Predictions of a model fitted to DFT for possibly hypothetical materials

According to ML-DFT-r2SCAN, Sr2MgPt4Sn3 [P-4m2] has an elastic modulus c33 of 117 GPa.
At the ML-DFT-r2SCAN level, ScBeZr2C [P4/mmm] shows an elastic modulus c33 of 269 GPa.